Task: estimate the ML-r2SCAN+rVV10 result for KBiCdCl₆ (Imm2).
Answer: hole mass 3.5 m_e

Task: estimate the ML-DFT-r2SCAN result for the neutral bismuth vacancy (V_Bi) in Zr₃Au₄Bi₄ (P4̄3m) (Bi-rich growth conditions).
Answer: formation energy 2.78 eV